{"formula": "Ba₂GaNbO₆", "sg": "I4/m", "case": "(100) slab", "xc": "ML-DFT (r2SCAN)", "VBM depth below vacuum [eV]": 5.90}
{"formula": "KErO₂", "sg": "I4̄2d", "xc": "ML-PBE0", "ε_s": 8.1}